Estimated by a model fitted to DFT

We ran estimated r²SCAN+rVV10 on magnesium(0001) on rock salt-type potassium bromide (110) (remark: this method failed a lab check: a work of adhesion's change between two substrates) and found that its W<sub>sep</sub> is 0.3 J/m^2.
When a cubic LaPt<sub>2</sub>(111)/rhombohedral NaRhO<sub>2</sub>(0001) stack is calculated with estimated r²SCAN+rVV10 (remark: this method failed a lab check: work of separation), the W<sub>sep</sub> is 1.6 J/m^2.
We ran estimated r²SCAN+rVV10 on a MAX-phase Zr<sub>2</sub>InN(0001)/cubic strontium titanate (100) stack (remark: this method failed a lab check: work of separation) and found that its W<sub>sep</sub> is 3.1 J/m^2.
We ran estimated r²SCAN+rVV10 on an orthorhombic molybdenum digermanide (101)/orthorhombic Pd<sub>7</sub>Se<sub>4</sub>(100) stack and found that its W<sub>sep</sub> is 2.6 J/m^2.
When Pm-3m SrMg(100) on R-3m NaInSe2(01-12) is calculated with estimated r²SCAN+rVV10 (remark: this method failed a lab check: work of separation), the W<sub>sep</sub> is 2.1 J/m^2.
When a trigonal silver subfluoride (10-10)/C49 zirconium disilicide (010) stack is calculated with estimated r²SCAN+rVV10, the W<sub>sep</sub> is 2.9 J/m^2.
When a hexagonal titanium(0001)/trigonal CaZn<sub>2</sub>P<sub>2</sub>(0001) stack is calculated with estimated r²SCAN+rVV10 (remark: this method failed a lab check: work of separation), the W<sub>sep</sub> is 2.7 J/m^2.
We ran estimated r²SCAN+rVV10 on a cubic lanthanum tristannide (110)/orthorhombic iron diphosphide (010) stack (remark: this method failed a lab check: work of separation) and found that its W<sub>sep</sub> is 2 J/m^2.